Estimates, from a fitted model

ML-estimated C_11 [GPa]:
SbS 48
Zn26Fe2Re3 160
Nb0.4V0.6C 613
Mn2.7495Fe0.1755Ba0.081Mg0.069Al1.9Ge3O12 280
V0.94Nb0.0924Ir0.0616Al0.906 250
Ag0.98Na0.02Cl (#225) 60
BaLaFeCuO5 250
Fe0.77Ni0.23 160
CuIF 49
EuTi0.96Nb0.04O3 320
Sr0.85Ca0.15 18
Ag0.99Au0.01 130
TaPd8 270
Fe0.32Co0.68 220
CaAl3 110
Y3HfP3S14 71
ZrCr2O8 110
Rb2CeAu2 31
Fe0.4Mn0.6 170
CrCoPt 300
manganese disilicide (MnSi2) 330
VAlO4 (#152) 67
ZnH2 39
Gd2YNi2C 130
ScY2F9 190
CaMnZnNiTi4O12 320
CsCdH3 33
YbBiRh 160
Pm-3m NiPt3 310
CaZn2(SO4)3 110
Zn0.3Ni0.7O 290
Tm2Ti3 120